Estimated by a model fitted to DFT

Calculations on In hopping between interstitial positions in 4H-silicon carbide (charge state +1) with ML-estimated HSE yield a migration barrier of 2.28 eV.